Rough figures, taken from calculations and perturbed at random.

The approximate HSE06 prediction for the Eb for neutral pair from neutral constituents (> 0 is attractive) of a sulfur–oxygen defect pair (S(O)–O(i)) in monoclinic hafnium(IV) oxide (remark: S_O–O_i(0) has rearranged away from the named sites) is about 1.95 eV.
Our approximate HSE06 estimate of the Eb for neutral pair from neutral constituents (> 0 is attractive) for a selenium–hydrogen defect pair (Se(S)–H(i)) in molybdenite (moly disulfide) (No. 194) is about -0.2 eV.
The entry for Ca on Zr's site next to Ta on Zr's site in monoclinic ZrO2 (P21/c) (remark: the host may rearrange around Ca_Zr(0)) records the approximate HSE06 Eb for neutral pair from neutral constituents (> 0 is attractive) as 3.3 eV.
The approximate HSE06 functional places the Eb for neutral pair from neutral constituents (> 0 is attractive) for Hf on La's site next to Zr on La's site in hexagonal La2O3 (P-3m1) (remark: a level of Hf_La(0) may be missing; a level of Zr_La(0) may be missing) at about 0.9 eV.
Property: Eb for neutral pair from neutral constituents (> 0 is attractive); system: an aluminum–yttrium defect pair (AlSi–YZr) in zircon-type ZrSiO4; approximate HSE06 value: -0.8 eV.
Note that the approximate HSE06 Eb for neutral pair from neutral constituents (> 0 is attractive) for a germanium–vacancy defect pair (GeAl–VAl) in aluminium nitride (remark: v_Al can rearrange into a lower defect) is about 3.88 eV.
Our approximate HSE06 estimate of the Eb for neutral pair from neutral constituents (> 0 is attractive) for a chlorine–oxygen defect pair (Cl(O)–O(i)) in baddeleyite (zirconium(IV) oxide) (remark: Cl_O–O_i(0) has rearranged away from the named sites) is about 2.60 eV.
For the Eb for neutral pair from neutral constituents (> 0 is attractive) of Ca on Al's site next to Cl on O's site in alpha-Al2O3 (R-3c), approximate HSE06 yields about 8.27 eV.
Method: approximate HSE06; property: Eb for neutral pair from neutral constituents (> 0 is attractive); structure: a sulfur–tin defect pair (SO–SnHf) in monoclinic hafnium(IV) oxide (remark: a level of S_O–Sn_Hf may be missing); value: 1.34 eV.
If approximate HSE06 is used for a fluorine–hydrogen defect pair (F(O)–H(i)) in romarchite (tin(II) oxide), the resulting Eb for neutral pair from neutral constituents (> 0 is attractive) is 0.07 eV.
Approximate HSE06 Eb for neutral pair from neutral constituents (> 0 is attractive) for a chlorine–nitrogen defect pair (ClS–NS) in 2H-moly disulfide: about 1.42 eV.
Within the approximate HSE06 approximation, the Eb for neutral pair from neutral constituents (> 0 is attractive) for a gallium–germanium defect pair (GaZr–GeZr) in baddeleyite (zirconium(IV) oxide) takes the value 0.16 eV.
In this work, the Eb for neutral pair from neutral constituents (> 0 is attractive) for a beryllium–sulfur defect pair (BeGa–SO) in beta-gallium sesquioxide (No. 12) at the approximate HSE06 level is about 1.4 eV.
With approximate HSE06, the Eb for neutral pair from neutral constituents (> 0 is attractive) for Zn on Ga's site next to a vacancy of Ga in zinc-blende GaSb (F-43m) (remark: the host may rearrange around Zn_Ga–v_Ga(0)) is about 0.4 eV.
According to approximate HSE06, the Eb for neutral pair from neutral constituents (> 0 is attractive) for a magnesium–tungsten defect pair (MgHf–WHf) in hafnium zirconate (No. 7, atomically ordered alloy) (remark: the host may rearrange around Mg_Hf(0)) equals 5.29 eV.
Our approximate HSE06 estimate of the Eb for neutral pair from neutral constituents (> 0 is attractive) for an aluminum–vacancy defect pair (AlSi–VO) in α-quartz silicon(IV) oxide (No. 154) is about 1.59 eV.
